Rough figures, taken from calculations and perturbed at random.

The table lists the approximate r2SCAN migration barrier (within the (0 0 1) plane) for the F–vacancy pair moving on the N sublattice in GaN (+3 charge state) (remark: The guest and the vacancy have formal charges of one sign, so they may repel, and be kept together only by the definition) as about 3.13 eV.
The approximate r²SCAN+rVV10 with HSE06 band edges result for the conduction offset (film less substrate) of the Cs2GeF6(111) (Fm-3m)/Sb2Te2Se(0001) (R-3m) heterointerface is 3.59 eV.
Approximate r2SCAN predicts the energy relative to the main interface site (in place of Ge, in the second atomic layer of Si0.5Ge0.5) for P in place of Ge or Si at the interface of Si0.5Ge0.5 on Ge(001) (1.55×10¹⁴ per cm²) (remark: the alloy is an ordered stand-in) to be 0.0 eV.
The approximate HSE06 value of the migration barrier (in all three dimensions) for Ru diffusing interstitially in InP (neutral, unpaired electrons: 2) is about 0.42 eV.
Approximate HSE06 puts the binding energy (positive if they attract) (between neutral defects) for the Si–Be complex (Si_Ga–Be_Ga) in GaAs at 1.31 eV.
The entry for the vacancy–Al complex (V_N–Al_Si) in β-Si3N4 records the approximate HSE06 metastable transition level below conduction band (+2/+1) as about 4.49 eV.
Property: binding energy (positive if they attract) (between neutral defects); system: the Zr–Hf complex (Zr_In–Hf_In) in c-In2O3; approximate HSE06 value: -0.07 eV.
If approximate r2SCAN is used for Sn in place of Al or Ga at the interface of AlAs on GaAs(001) (1.56×10¹⁴ per cm²), the resulting segregation energy (from the interior of AlAs) is about 0.0 eV.
Estimated conduction offset (film less substrate) for the Sr3GaN3(0001) (P6_3/m)/HfS2(0001) (P-3m1) heterointerface (approximate r²SCAN+rVV10 with HSE06 band edges): about 1.07 eV.
The approximate HSE06 prediction for the binding energy (positive if they attract) (Al_Zr(+1) + Ga_Zr(0) → Al_Zr–Ga_Zr(+1)) of Al on Zr's site next to Ga on Zr's site in monoclinic ZrO2 (P21/c) (remark: the host may rearrange around Al_Zr–Ga_Zr(+1); the host may rearrange around Al_Zr(+1)) is about 1.98 eV.
Density functional theory with approximate r²SCAN+rVV10 with HSE06 band edges puts the conduction offset (film less substrate) for the CoAl2O4(110) (Fd-3m)/LaGaO3(100) (Pnma) heterointerface at about 1.27 eV.
For the segregation energy (from the interior of Si) for the Na interstitial at the interface between Ge and the Si(110) substrate (1.59×10¹⁴ per cm²), the approximate r2SCAN value is about -0.4 eV.
For the Cu interstitial at the interface between Ge and the Si(001) substrate (1.69×10¹⁴ per cm²) (remark: another sort of site lies lower), approximate r2SCAN gives the partition energy (inside Ge less inside Si) as 0.57 eV.
Method: approximate r2SCAN; property: top of the highest hop in which the guest moves; structure: the Cl–vacancy pair moving on the O sublattice in monoclinic Al2O3 (C2/m, θ-phase, +3 charge state); value: 2.03 eV.
Based on approximate HSE06, the conduction band offset (Si0.5Ge0.5 less Ge) for the Si0.5Ge0.5-on-Ge(001) heterojunction (remark: the alloy is an ordered stand-in) is estimated at about -0.2 eV.
With the approximate r2SCAN functional, the unrelaxed work of separation for crystalline Mo3Pt on a-HfO2 (remark: a learned potential made the glass) works out to about 3.20 J/m².
We report the approximate r2SCAN transition level above valence band (+7/+5) for a N atom occupying an O lattice site in monoclinic ordered Hf0.5Zr0.5O2 (Pc, an ordered alloy) (remark: the host may rearrange around N_O(+7); N_O(+7) may not be converged; the host may rearrange around N_O(+5); N_O(+5) may not be converged) as -0.4 eV.
